# Estimates from a network trained on simulations (not simulated directly)

We ran ML-r2SCAN with hybrid band edges on amorphous Y0.8Sm0.2O1.5 on 4H-SiC (remark: a learned potential made the glass; this method failed a lab check; 4f levels left out) and found that its conduction band lineup (Y<sub>0.8</sub>Sm<sub>0.2</sub>O<sub>1.5</sub> measured from 4H-SiC) is -0.19 eV.
We ran ML-r2SCAN with hybrid band edges on the amorphous Ti<sub>0.8</sub>Sc<sub>0.2</sub>O<sub>1.9</sub>–4H-SiC interface (remark: a learned potential made the glass; this method failed a lab check) and found that its conduction band lineup (Ti<sub>0.8</sub>Sc<sub>0.2</sub>O<sub>1.9</sub> measured from 4H-SiC) is -0.36 eV.
When the amorphous Zn<sub>0.7</sub>Ti<sub>0.3</sub>O<sub>1.3</sub>–monolayer MoTe<sub>2</sub> interface is calculated with ML-r2SCAN with hybrid band edges (remark: a learned potential made the glass; this method failed a lab check), the conduction band lineup (Zn<sub>0.7</sub>Ti<sub>0.3</sub>O<sub>1.3</sub> measured from MoTe<sub>2</sub>) is 0.96 eV.
We ran ML-r2SCAN with hybrid band edges on the amorphous GeZrO<sub>4</sub>–4H-SiC interface (remark: a learned potential made the glass; this method failed a lab check) and found that its conduction band lineup (GeZrO<sub>4</sub> measured from 4H-SiC) is 0.58 eV.
When the amorphous La<sub>0.8</sub>Si<sub>0.2</sub>O<sub>1.6</sub>–Ge interface is calculated with ML-r2SCAN with hybrid band edges (remark: a learned potential made the glass; this method failed a lab check), the conduction band lineup (La<sub>0.8</sub>Si<sub>0.2</sub>O<sub>1.6</sub> measured from Ge) is 3.11 eV.
We ran ML-r2SCAN with hybrid band edges on the amorphous Ca<sub>0.9</sub>Al<sub>0.1</sub>O<sub>1.05</sub>–GaN interface (remark: a learned potential made the glass; this method failed a lab check) and found that its conduction band lineup (Ca<sub>0.9</sub>Al<sub>0.1</sub>O<sub>1.05</sub> measured from GaN) is 1.22 eV.
When the amorphous Hf<sub>0.6</sub>Ca<sub>0.4</sub>O<sub>1.6</sub>–monolayer MoS<sub>2</sub> interface is calculated with ML-r2SCAN with hybrid band edges (remark: a learned potential made the glass; this method failed a lab check), the conduction band lineup (Hf<sub>0.6</sub>Ca<sub>0.4</sub>O<sub>1.6</sub> measured from MoS<sub>2</sub>) is 3.28 eV.
When the amorphous Sc<sub>0.7</sub>Be<sub>0.3</sub>O<sub>0.82</sub>N<sub>0.35</sub>–GaN interface is calculated with ML-r2SCAN with hybrid band edges (remark: a learned potential made the glass; this method failed a lab check), the conduction band lineup (Sc<sub>0.7</sub>Be<sub>0.3</sub>O<sub>0.82</sub>N<sub>0.35</sub> measured from GaN) is 1.28 eV.
When the amorphous Si<sub>0.7</sub>Nb<sub>0.3</sub>O<sub>1.84</sub>N<sub>0.2</sub>–GaN interface is calculated with ML-r2SCAN with hybrid band edges (remark: a learned potential made the glass; this method failed a lab check), the conduction band lineup (Si<sub>0.7</sub>Nb<sub>0.3</sub>O<sub>1.84</sub>N<sub>0.2</sub> measured from GaN) is 1.76 eV.
When the amorphous Si<sub>0.8</sub>Ta<sub>0.2</sub>O<sub>2.1</sub>–monolayer MoTe<sub>2</sub> interface is calculated with ML-r2SCAN with hybrid band edges (remark: a learned potential made the glass; this method failed a lab check), the conduction band lineup (Si<sub>0.8</sub>Ta<sub>0.2</sub>O<sub>2.1</sub> measured from MoTe<sub>2</sub>) is 1.46 eV.
We ran ML-r2SCAN with hybrid band edges on the amorphous Ti<sub>0.9</sub>Ba<sub>0.1</sub>O<sub>1.63</sub>N<sub>0.18</sub>–Si interface (remark: a learned potential made the glass; this method failed a lab check) and found that its conduction band lineup (Ti<sub>0.9</sub>Ba<sub>0.1</sub>O<sub>1.63</sub>N<sub>0.18</sub> measured from Si) is 0.16 eV.
When the amorphous Sc<sub>0.6</sub>B<sub>0.4</sub>O<sub>1.5</sub>–4H-SiC interface is calculated with ML-r2SCAN with hybrid band edges (remark: a learned potential made the glass; this method failed a lab check), the conduction band lineup (Sc<sub>0.6</sub>B<sub>0.4</sub>O<sub>1.5</sub> measured from 4H-SiC) is 1.34 eV.
We ran ML-r2SCAN with hybrid band edges on amorphous HoSmO3 on GaN (remark: a learned potential made the glass; this method failed a lab check; 4f levels left out) and found that its conduction band lineup (HoSmO<sub>3</sub> measured from GaN) is 1.25 eV.
We ran ML-r2SCAN with hybrid band edges on amorphous Ta0.6La0.4O1.8N0.2 on InSb (remark: a learned potential made the glass; this method failed a lab check) and found that its conduction band lineup (Ta<sub>0.6</sub>La<sub>0.4</sub>O<sub>1.8</sub>N<sub>0.2</sub> measured from InSb) is 2.66 eV.
When the amorphous Dy<sub>2</sub>S<sub>3</sub>–Ge interface is calculated with ML-r2SCAN with hybrid band edges (remark: a learned potential made the glass; this method failed a lab check; 4f levels left out), the conduction band lineup (Dy<sub>2</sub>S<sub>3</sub> measured from Ge) is 1.59 eV.
When the amorphous Si<sub>0.9</sub>Sr<sub>0.1</sub>O<sub>1.9</sub>–GaSb interface is calculated with ML-r2SCAN with hybrid band edges (remark: a learned potential made the glass; this method failed a lab check), the conduction band lineup (Si<sub>0.9</sub>Sr<sub>0.1</sub>O<sub>1.9</sub> measured from GaSb) is 3.44 eV.
When the amorphous Ta<sub>0.9</sub>Si<sub>0.1</sub>S<sub>2.45</sub>–Si interface is calculated with ML-r2SCAN with hybrid band edges (remark: a learned potential made the glass; this method failed a lab check), the conduction band lineup (Ta<sub>0.9</sub>Si<sub>0.1</sub>S<sub>2.45</sub> measured from Si) is 0.85 eV.
We ran ML-r2SCAN with hybrid band edges on amorphous Al0.9Si0.1O1.13N0.28 on 4H-SiC (remark: a learned potential made the glass; this method failed a lab check) and found that its conduction band lineup (Al<sub>0.9</sub>Si<sub>0.1</sub>O<sub>1.13</sub>N<sub>0.28</sub> measured from 4H-SiC) is 0.87 eV.
When the amorphous Dy<sub>2</sub>Mg<sub>2</sub>O<sub>5</sub>–monolayer MoTe<sub>2</sub> interface is calculated with ML-r2SCAN with hybrid band edges (remark: a learned potential made the glass; this method failed a lab check; 4f levels left out), the conduction band lineup (Dy<sub>2</sub>Mg<sub>2</sub>O<sub>5</sub> measured from MoTe<sub>2</sub>) is 2.66 eV.
When the amorphous Ta<sub>0.7</sub>La<sub>0.3</sub>O<sub>2.2</sub>–GaSb interface is calculated with ML-r2SCAN with hybrid band edges (remark: a learned potential made the glass; this method failed a lab check), the conduction band lineup (Ta<sub>0.7</sub>La<sub>0.3</sub>O<sub>2.2</sub> measured from GaSb) is 1.72 eV.
We ran ML-r2SCAN with hybrid band edges on the amorphous Nb<sub>0.9</sub>Ga<sub>0.1</sub>Se<sub>2.4</sub>–Ge interface (remark: a learned potential made the glass; this method failed a lab check) and found that its conduction band lineup (Nb<sub>0.9</sub>Ga<sub>0.1</sub>Se<sub>2.4</sub> measured from Ge) is 1.23 eV.
We ran ML-r2SCAN with hybrid band edges on the amorphous Hf<sub>0.6</sub>Lu<sub>0.4</sub>O<sub>1.8</sub>–GaSb interface (remark: a learned potential made the glass; this method failed a lab check) and found that its conduction band lineup (Hf<sub>0.6</sub>Lu<sub>0.4</sub>O<sub>1.8</sub> measured from GaSb) is 2.39 eV.
We ran ML-r2SCAN with hybrid band edges on the amorphous Y<sub>0.9</sub>Ca<sub>0.1</sub>O<sub>1.45</sub>–4H-SiC interface (remark: a learned potential made the glass; this method failed a lab check) and found that its conduction band lineup (Y<sub>0.9</sub>Ca<sub>0.1</sub>O<sub>1.45</sub> measured from 4H-SiC) is -0.21 eV.
When the amorphous BeO–InP interface is calculated with ML-r2SCAN with hybrid band edges (remark: a learned potential made the glass; this method failed a lab check), the conduction band lineup (BeO measured from InP) is 4.07 eV.